Q: What does ML-r2SCAN give for InHfLaH<sub>2</sub>(11-24) [P6<sub>3</sub>/mmc, no. 194]?
A: The surface energy γ is 1.18 J/m^2.

Task: estimate the ML-r²SCAN+rVV10 result for PuBi<sub>3</sub>Tl<sub>3</sub>S<sub>8</sub>(10-11) [R-3m, no. 166].
Answer: surface energy γ 0.40 J/m^2

Q: What does ML-r²SCAN+D4 give for PbSr(001) [Cmcm, no. 63]?
A: The surface energy γ is 0.57 J/m^2.

Q: What does ML-r²SCAN+rVV10 give for the (110) surface of MgCd3Te4 [I-42m]?
A: The surface energy γ is 0.40 J/m^2.

Q: What does ML-r2SCAN give for In<sub>2</sub>ZnSr(110) [Cmcm, no. 63]?
A: The surface energy γ is 0.66 J/m^2.

Q: What does ML-r2SCAN give for TaAgF<sub>6</sub>(0001) [P-31c, no. 163]?
A: The surface energy γ is 0.11 J/m^2.

Q: What does ML-r2SCAN give for the (10-11) surface of BaRh3Sn2 [P6/mmm]?
A: The surface energy γ is 1.21 J/m^2.

Q: What does ML-r2SCAN give for AlIrRhHf(100) [Pmmm, no. 47]?
A: The surface energy γ is 1.93 J/m^2.